Estimates for ideal, clean interfaces

## P4/nmm PaAs2(001) on P-4m2 InGaAs2(112) [zincblende (110)]
estimated r²SCAN+rVV10 results
remark: this method failed a lab check: work of separation
interfacial work of separation: 0.7 J m-2

## Fe (100)/MgB2 (10-11)
estimated r²SCAN+rVV10 results
interfacial work of separation: 4 J m-2